A fitted model's guesses for materials that may not exist (not simulated directly).

Calculations on antisite magnesium on the silver sublattice (Mg(Ag)) in AgGa5Mg2O4Te6 (space group I-42m) with ML-HSE06 (remark: further charges may be stable) yield a transition level above valence band (+1/0) of 1.4 eV.